Estimates, from a fitted model

# ML-estimated fundamental band gap [eV]; ML-estimated θ_D [kelvin]; ML-estimated hardness [gigapascals]
PF3 (phosphorus(III) fluoride) = 7.72 160 1.02
V0.2W0.8S2 [P63/mmc] = 1.50 277 6.7
BaPtO3 (barium platinate) = 1.90 259 5.2
V4Pb3O13 = 2.73 287 3.11
KH3(SO3)2 = 6.60 278 1.45
TlSe2 = 1.14 137 0.64
monoclinic Cu0.04Li1.96In2GeS6 [Cc] = 3.23 272 2.63
Na14Cr2N8O = 1.53 416 3.09
Mn7(SiS3)5 = 2.71 289 2.92
Ba2.9Sr0.1CoN3 = 0.48 218 3.30
CuIn0.9Ga0.1S2 = 1.54 280 2.80
NbK0.9Rb0.1Se2O7 = 3.97 299 2.84
tetragonal Na0.2K0.8Ag2PS4 [I-42m] = 2.93 225 1.64
K6Ge2Te7 = 1.51 144 0.93
Bi2S2.3O0.7 [Pnma] = 1.03 195 1.42
Ga0.5Sb1.5Te0.3 = 0.49 215 2.67
TlCrP2Se6 [C2] = 1.00 167 1.72
CsMgSbTe3 = 1.11 133 1.09
HfS1.4Te0.6 = 0.94 203 2.00
Ba2ZnTeO6 = 3.66 382 7.9
CuInS0.13Se1.87 = 0.99 226 2.25
Cs2PrCl5 = 6.53 158 0.57
ZrW0.48Mo1.52O8 = 3.26 348 4.62
Sr0.9Ba0.1CdSiS4 = 3.56 266 2.61